Surrogate-model predictions for known or invented materials (not calculations):

LaRuIn (C2/m) / ML-r²SCAN / estimated band gap 0.00 eV
Cd₈GaSn₅ (No. 82) / ML-r²SCAN / estimated band gap 0.00 eV